Estimated by a model fitted to DFT

alpha-SnO, (C_Sn–P_Sn) defect complex; surrogate HSE06; binding energy (positive if they attract) (between neutral defects) 0.66 eV
bixbyite In2O3 [Ia-3], interstitial O next to interstitial vanadium (V, which isn't a vacancy); estimated HSE06; binding energy (positive if they attract) (O_i(0) + vanadium_i(+3) → O_i–vanadium_i(+3)) 0.6 eV
m-ZrO2, (Cu_Zr–F_O) defect complex; estimated HSE06; binding energy (positive if they attract) (Cu_Zr(-1) + F_O(+1) → Cu_Zr–F_O(0)) 0.73 eV
β-Ga2O3 [C2/m, no. 12], (Ba_Ga–N_O) defect complex; surrogate HSE06; binding energy (positive if they attract) (Ba_Ga(+1) + N_O(+2) → Ba_Ga–N_O(+3)) 2.16 eV
hexagonal La2O3 [P-3m1], Al on La's site next to interstitial N; ML-HSE06; binding energy (positive if they attract) (between neutral defects) 0.5 eV
rutile GeO2 [P42/mnm], In on Ge's site next to N on O's site; surrogate HSE06; binding energy (positive if they attract) (Fermi level at the valence band's top) 2.12 eV
GaN, (Li_i–Na_i) defect complex; ML-HSE06; binding energy (positive if they attract) (between neutral defects) -0.29 eV
beta-Si3N4 [P63/m], interstitial Li next to interstitial Mn; estimated HSE06; binding energy (positive if they attract) (Li_i(+1) + Mn_i(+2) → Li_i–Mn_i(+3)) -1.02 eV
monoclinic HfO2 [P2_1/c, no. 14], (P_Hf–Sr_Hf) defect complex; ML-HSE06; binding energy (positive if they attract) (P_Hf(+1) + Sr_Hf(0) → P_Hf–Sr_Hf(+1)) 1.4 eV
3C-SiC [F-43m], P on Si's site next to W on C's site; ML-HSE06; binding energy (positive if they attract) (Fermi level at mid-gap) -0.67 eV
antiferrodistortive SrTiO3, (As_Sr–Cu_Ti) defect complex; ML-HSE06; binding energy (positive if they attract) (As_Sr(+3) + Cu_Ti(-1) → As_Sr–Cu_Ti(+2)) 0.62 eV
InP, (Lu_In–H_i) defect complex; estimated HSE06; binding energy (positive if they attract) (between neutral defects) 0.21 eV